Estimated by a model fitted to DFT

trirutile-type magnesium tantalate (100) covered by body-centered cubic sodium (100) / estimated r2SCAN+rVV10 (remark: this method failed a lab check: work of separation) / W$_{sep}$: 0.8 J/m^2
CuAu (101)/B-terminated molybdenum diboride (0001) (rhombohedral molybdenum diboride structure) / estimated r2SCAN+rVV10 (remark: this method has passed no lab check, and failed one on pairs that react) / W$_{sep}$: 2.6 J/m^2
tetragonal neodymium oxybromide (001) covered by tetragonal BST50 (110) [perovskite (100)] / estimated r2SCAN+rVV10 / W$_{sep}$: 0.5 J/m^2
gallium (010)/titanium carbide (110) (rock salt structure) / estimated r2SCAN+rVV10 (remark: this method has passed no lab check, and failed one on pairs that react) / W$_{sep}$: 3.3 J/m^2
R32 Ni3S2(10-11) on P63/mmc Mg(10-10) / estimated r2SCAN+rVV10 / W$_{sep}$: 1.4 J/m^2
R-3m Tl2O(0001) on P63/mmc Zr2N2S(0001) / estimated r2SCAN+rVV10 / W$_{sep}$: 0.6 J/m^2
platinum (111)/N-terminated Ti$_{3}$AlN (111) (antiperovskite structure) / estimated r2SCAN+rVV10 (remark: this method has passed no lab check, and failed one on pairs that react) / W$_{sep}$: 4.1 J/m^2
P63/mmc Pr(0001) on Pm-3m PrHg(111) / estimated r2SCAN+rVV10 / W$_{sep}$: 1.9 J/m^2
cubic yttrium monoselenide (100) covered by trigonal Co$_{2}$AlSi$_{2}$ (01$\bar{1}$1) / estimated r2SCAN+rVV10 / W$_{sep}$: 1.7 J/m^2
cubic copper tantalum selenide (100) covered by monoclinic alumina (100) / estimated r2SCAN+rVV10 / W$_{sep}$: 0.5 J/m^2
hexagonal titanium (0001) covered by hexagonal Sc$_{5}$Ge$_{3}$ (10$\bar{1}$0) / estimated r2SCAN+rVV10 / W$_{sep}$: 3.6 J/m^2
P-3m1 PdTe2(0001) on P63/mmc Zr(0001) / estimated r2SCAN+rVV10 / W$_{sep}$: 2.8 J/m^2
tetragonal iron platinum (101) covered by Pu2C3-type yttrium sesquicarbide (110) / estimated r2SCAN+rVV10 / W$_{sep}$: 2.4 J/m^2
orthorhombic antimony trisulfide (100) covered by orthorhombic diniobium carbide (011) / estimated r2SCAN+rVV10 (remark: this method failed a lab check: work of separation) / W$_{sep}$: 2.3 J/m^2
cubic tantalum carbide (100) covered by face-centered cubic rhodium (111) / estimated r2SCAN+rVV10 / W$_{sep}$: 3.6 J/m^2
rutile-type iridium oxide (100) covered by ζ-Fe2N-type ditungsten carbide (111) / estimated r2SCAN+rVV10 / W$_{sep}$: 4.4 J/m^2
rhombohedral AgScO$_{2}$ (0001) covered by face-centered cubic silver (111) / estimated r2SCAN+rVV10 (remark: this method failed a lab check: work of separation) / W$_{sep}$: 1.7 J/m^2
cubic boron arsenide (111)B covered by half-Heusler TaRuSb (110) / estimated r2SCAN+rVV10 / W$_{sep}$: 1.8 J/m^2
P63/mmc V2AlC(0001) on Cmcm TaB(111) / estimated r2SCAN+rVV10 / W$_{sep}$: 5.3 J/m^2
titanium disilicide (021) (Cmcm) covered by orthorhombic nickel germanide (101) / estimated r2SCAN+rVV10 / W$_{sep}$: 3 J/m^2
Pa-3 ZnSe2(110) on Imma Zn2SnO4(010) [spinel (110)] / estimated r2SCAN+rVV10 / W$_{sep}$: 0.8 J/m^2
zirconium (0001)/N-terminated Ti$_{3}$AlN (001) (antiperovskite structure) / estimated r2SCAN+rVV10 (remark: this method has passed no lab check, and failed one on pairs that react) / W$_{sep}$: 3.6 J/m^2
cubic AuZn (100) covered by Pu2C3-type yttrium sesquicarbide (100) / estimated r2SCAN+rVV10 / W$_{sep}$: 2.3 J/m^2
λ-LaBO$_{3}$ (101) covered by tetragonal rubidium tetrafluoroaluminate (001) / estimated r2SCAN+rVV10 / W$_{sep}$: 0.4 J/m^2
anti-ThCr2Si2-type La$_{2}$BiO$_{2}$ (101) covered by hexagonal Pt$_{2}$Si$_{3}$ (10$\bar{1}$0) / estimated r2SCAN+rVV10 / W$_{sep}$: 1.7 J/m^2
cubic strontium oxide (100) covered by cementite-type Cr$_{3}$C (011) / estimated r2SCAN+rVV10 (remark: this method failed a lab check: work of separation) / W$_{sep}$: 1.5 J/m^2
Be(0001) on Re-ended ReB2(0001) (rhenium diboride structure) / estimated r2SCAN+rVV10 (remark: this method has passed no lab check, and failed one on pairs that react) / W$_{sep}$: 5 J/m^2
orthorhombic germanium monosulfide (001) covered by monoclinic niobium triselenide (001) / estimated r2SCAN+rVV10 (remark: this method failed a lab check: work of separation) / W$_{sep}$: 0.5 J/m^2
body-centered cubic molybdenum (110) covered by tetragonal diplatinum silicide (101) / estimated r2SCAN+rVV10 / W$_{sep}$: 3.9 J/m^2
hexagonal Nb$_{2}$AlC (0001) covered by cubic niobium-tin (110) / estimated r2SCAN+rVV10 / W$_{sep}$: 4.4 J/m^2
P-3m1 Ta2C(0001) on R-3m PtCoO2(01-12) / estimated r2SCAN+rVV10 / W$_{sep}$: 4.4 J/m^2